Ta3Ga2Si2 (space group Immm) by ML-r2SCAN (remark: without LO-TO splitting) → highest-frequency Γ mode without LO–TO splitting 408 cm⁻¹
GaAs0.25Sb0.75/InAs0.75P0.25 on InP(001) by ML-HSE06 with spin–orbit coupling (remark: this method failed a lab check) → conduction band offset ΔEc (positive if lower in GaAs0.25Sb0.75) -0.67 eV
BaLaSiO3N (space group #19) by ML-r2SCAN → shear modulus 52 GPa
Ir(111) on YOF(0001) (rhombohedral oxyfluoride structure) by ML-r2SCAN+rVV10 with HSE06 band edges → electron Schottky barrier 4.00 eV
Pt5Ga4Al (space group #123) by ML-r2SCAN → predicted bandgap 0.00 eV
YVO4 (space group #141) by ML-GW (G0W0@r2SCAN) → predicted bandgap 5.26 eV
ScGeNbO6 (space group P-1) by ML-HSE06 → clamped-ion dielectric permittivity ε(∞) 4.38
Sr2Bi3Nb3O14 (space group P-1) by ML-r2SCAN → predicted bandgap 3.01 eV
SbTeS2 (space group P1), S vacancy, in the growth that favours it most by ML-r2SCAN+rVV10 with HSE06 band edges (remark: further charges may be stable) → formation energy ΔEf with the Fermi level at the center of the bandgap 0.57 eV
amorphous Zr0.8Sr0.2O1.54N0.17 on top of InGaAs2 by ML-r2SCAN with hybrid band edges (remark: a learned potential made the glass; this method failed a lab check) → conduction band offset ΔEc (positive if lower in InGaAs2) 2.38 eV
Co6Ni4Pd3Cu11 (space group P4mm) by ML-r2SCAN → predicted bandgap 0.00 eV
Ta8V2Fe2CuO29 (space group #1) by ML-r2SCAN+U and HSE06 → static εr 29.1
MgO(100) grown on NbO2(100) by ML-r2SCAN+rVV10 with HSE06 band edges → valence band offset ΔEv (positive if lower in NbO2) -2.18 eV
Bi2Pt2O7 (space group Cc) by ML-r2SCAN → CBM effective mass 1.06 m_e
Ca3Y2Te3Se4 (space group #174) by ML-r2SCAN → Drude plasma energy ħΩ_p 3.11 eV
(11-20) YIrSn surface (space group #189) by ML-PBEsol → electron work function 3.77 eV